Estimates, from a fitted model

The ML-estimated electron work function of Ag3.96Cu0.04SeS at room temperature is 5.24 eV.
What's the ML-estimated work function of CeIn? It's 3.67 eV.